Estimates, from a fitted model

Columns: ML-estimated shear modulus [GPa]; ML-estimated highest optical mode frequency [meV]
SrRh<sub>2</sub>P<sub>2</sub>C | 60 100
Rh<sub>2</sub>TeO<sub>6</sub> | 90 95
Mn<sub>0.9</sub>Bi<sub>0.1</sub> | 55 37
I<sub>2</sub>O<sub>7</sub> | 23.7 110
MnCl0.04O0.96 | 54 46
Cu<sub>2</sub>CeAs<sub>2</sub> | 38.5 28
K<sub>3</sub>PdCl<sub>5</sub> | 8.0 40
Nb5C6 | 199 79
V17Si31 | 149 54
ZnAu<sub>2</sub>O<sub>4</sub> | 51 80
Hg<sub>5</sub>Pt<sub>6</sub> | 44.3 22
Ba<sub>2</sub>MgRuO<sub>6</sub> | 66 88
MnAl<sub>1.2</sub>In<sub>0.8</sub>O<sub>4</sub> | 73 92
Pt4Sb2.5Sn9.5 | 34.1 22
Ni<sub>2</sub>Sb | 53 33
Y<sub>0.99</sub>Ca<sub>0.01</sub>FeO<sub>3</sub> | 85 80
InSiNi<sub>2</sub> | 49.5 39
Fe<sub>0.98</sub>Ni<sub>0.02</sub> | 78 38
Mn<sub>2.9</sub>Cu<sub>0.1</sub>O | 69 57
CeFe6Au6 | 46.9 32
Mg<sub>3</sub>Rh<sub>2</sub>Ge<sub>3</sub>O<sub>12</sub> | 73 98
Pr<sub>2</sub>H<sub>3</sub>I<sub>3</sub>O<sub>3</sub> | 15.4 260
V2Al0.19N0.81C | 152 90
ScCu<sub>2</sub>Pd<sub>2</sub> | 49.3 31
Sb<sub>0.1</sub>P<sub>0.9</sub> | 23.9 60
TiC<sub>0.6</sub>As<sub>0.4</sub> [No. 225] | 116 77
Sr<sub>3</sub>Eu<sub>3</sub>Zn<sub>3</sub>As<sub>8</sub>P<sub>2</sub> | 31.0 37
MoS<sub>2.1</sub>O<sub>0.9</sub> | 18.1 100
K7Zn3Ag2Sb5 | 11.7 27
MoNa2O6Sn | 59 100
cesium magnesium fluoride | 26.6 57